Machine-learning estimates, not calculations

With ML-estimated HSE06, we obtain for the Mn interstitial in the first coordination shell of Cl on the Se sublattice in 2H-WSe2 (P63/mmc) (remark: shallow levels aren't counted) a thermodynamic +1/0 level above the valence band of 0.99 eV.
With estimated HSE06, we obtain for the F_O-Ni_i complex in alpha-Al2O3 (R-3c) (remark: shallow levels aren't counted) a position of the -2/-3 level above the VBM of 8.05 eV.
With ML-HSE06, we obtain for a complex of a calcium atom occupying an indium site and sulfur replacing an oxygen atom in bixbyite In2O3 (remark: shallow levels aren't counted) a (+5/+3) level measured from the valence band maximum of 1.11 eV.
With estimated HSE06, we obtain for a Ga_La substitution paired with gallium replacing a lanthanum atom in hexagonal La2O3 (remark: shallow levels aren't counted) a thermodynamic 0/-2 level above the valence band of 4.31 eV.
With surrogate HSE06, we obtain for La substituting for Ga directly beside the Ga-on-O substitution in monoclinic Ga2O3 (remark: shallow levels aren't counted) a +5/+3 thermodynamic level (from VBM) of 1.59 eV.
With surrogate HSE06, we obtain for a complex of selenium in place of one oxygen atom and a zirconium atom occupying a germanium site in quartz-type GeO2 (remark: shallow levels aren't counted) a (+2/+1) level measured from the valence band maximum of 1.38 eV.
With surrogate HSE06, we obtain for the Al_Hf-V_Hf complex in monoclinic HfO2 (remark: shallow levels aren't counted) a transition level above valence band (-3/-5) of 2.46 eV.
With ML-HSE06, we obtain for a Co atom at an interstitial site paired with an extra, interstitial Ga atom in ZB GaAs (remark: shallow levels aren't counted) a transition level above valence band (+4/+2) of 0 eV.